# A fitted model's guesses for real and hypothetical materials (not simulated directly)

ML-r²SCAN run on Cu7Pd13PtSn2 [I-4m2, No. 119] finished: solar energy absorption of an opaque layer = 33.8 %
ML-r²SCAN run on HfPtCuIn [F-43m] finished: daylight transmittance of a 10 nm film = 31.5 %
ML-r2SCAN+rVV10 run on Mo2Nb [P63/mmc, No. 194] finished: elastic tensor component C44 = 72.2 GPa
ML-r2SCAN+rVV10 with HSE06 band edges run on orthorhombic SrV2O6(100)/orthorhombic Rh2O3(100) interface finished: conduction band discontinuity ΔEc (positive if higher in SrV2O6) = -0.90 eV